Learned estimates of DFT results for possibly hypothetical materials:

Within ML-r2SCAN, ZrMg2AlGe in I4mm is found to have a stiffness coefficient c44 of 45.6 GPa. Zn5Ge2N6 in C2/c was studied in ML-r2SCAN, where its stiffness coefficient c44 equals 73.3 GPa. Within ML-r2SCAN, Sc4Sb2O in P21/m is found to have a stiffness coefficient c44 of 39.3 GPa. Within ML-r2SCAN, Pd2ScP in P21/m is found to have a stiffness coefficient c44 of 56.4 GPa. Within ML-r2SCAN, Sc2Ti2Ir in Immm is found to have a stiffness coefficient c44 of 47.8 GPa. Sc5HfC4 in C2/m was studied in ML-r2SCAN, where its stiffness coefficient c44 equals 80.6 GPa. Be15Cd15SiSnO34 in P21 was studied in ML-r²SCAN+rVV10, where its stiffness coefficient c44 equals 52.5 GPa. Within ML-r2SCAN, Pd8Mg2Zn in C2/m is found to have a stiffness coefficient c44 of 64.2 GPa.